Approximate values: calculated results with some random noise added.

Note that the approximate r2SCAN+rVV10 with HSE06 band edges Schottky barrier height for electrons for hexagonal Ta3AlC2 (0001) on a columbite calcium metaniobate (010) substrate (remark: this method failed a lab check: a barrier's change between two metals on one substrate) is 0.95 eV.
Density functional theory with approximate DFT-HSE06 puts the complex binding energy for (W_Hf–O_i)[−] formed from W_Hf[+] + O_i[2−] (> 0 is attractive) for the O-W pair (O_i–W_Hf) in monoclinic hafnium oxide (#14) at 0.87 eV.
With the approximate DFT-r2SCAN functional, the diffusion activation energy Q for diffusion of Ta-site Mo via Ta vacancies in bcc tantalum works out to 3.80 eV.
Within approximate DFT-HSE06, the metastable transition level ε(0/−) measured down from the CBM for the H-Ti pair (H_i–Ti_Hf) in monoclinic hafnium oxide comes to about 1.2 eV.
For a film of trigonal SrMg2Bi2 (0001) on orthorhombic strontium hafnate (010), the valence band offset (film relative to the substrate) expected from approximate r2SCAN+rVV10 with HSE06 band edges is 4.67 eV.
We consider the Cd0.9375Mg0.0625S0.9375Te0.0625–Hg0.5625Mg0.4375S0.75Se0.25 heterointerface, strained to InP (110), for which the approximate HSE06+SOC conduction band offset (second layer relative to the first layer) is -0.1 eV.
System: InAs/In0.75Al0.25As on InAs(001); functional: approximate HSE06+SOC; valence band offset (first layer relative to the second layer): about 0.09 eV.
Evaluating the E_seg (relative to bulk InP) for Se incorporated on As or P sites at the In0.5Ga0.5As/InP(001) heterojunction interface (1.43×10¹⁴/cm²) with approximate DFT-HSE06 gives about 0.0 eV.
At the approximate DFT-r2SCAN level, the complex binding energy for (S_Si–Ni_i)[+] formed from S_Si[+] + Ni_i[0] (> 0 is attractive) for the Ni-S pair (Ni_i–S_Si) in silicon (Si) is 0.2 eV.
According to approximate HSE06+SOC, the segregation energy relative to the bulk for substitutional Sb on Si site 3 (3 Y and 3 Si neighbors) in the film of the amorphous Y0.33Si0.67/Si contact (sample 4) equals about -1.53 eV.
The approximate DFT-HSE06 value of the metastable transition level ε(+/0) measured down from the CBM for the P-Hf pair (P_Si–Hf_Si) in alpha-quartz silica is 1.5 eV.
Property: transition level ε(0/−) measured from the VBM; system: Ca on Al's site next to Zn on Al's site in wurtzite AlN (P63mc); approximate PBE0 value: about 1.65 eV.
If you need the valence band offset (film relative to the substrate) for a film of tetragonal BaCu2O2 (001) on cubic germanium telluride (100), approximate r2SCAN+rVV10 with HSE06 band edges gives -1.27 eV.
Approximate DFT-HSE06 | migration of the Hf interstitial in zinc-blende ZnS (+2 charge state) | ΔE_m for 3D migration | 0.4 eV
